Estimates, from a fitted model

# ML-estimated band gap [eV]; ML-estimated formation enthalpy [eV/at.]; ML-estimated bulk modulus K [gigapascals]; ML-estimated optical dielectric constant; ML-estimated maximum zone-centre phonon frequency [meV]
Ho1.962Cu0.038O3 | 4.6 -3.88 152 3.52 76.4
Ca3S2Se | 4.1 -2.43 59 4.66 32.8
SrNi(GeO3)2 | 3.7 -2.16 109 3.30 109
Zn2N6 | 4.2 0.43 28.5 3.37 268
CuSnP2O6 [P-1] | 2.7 -1.97 36.8 3.39 144
Ag2SnTe3S12 [C2/m] | 1.7 -0.11 25.0 8.1 51.0
CsZnInTe3 | 1.9 -0.75 17.3 6.0 25.4
Cs2SnI0.7Br0.3Cl5 | 3.1 -1.66 11.0 2.95 39.0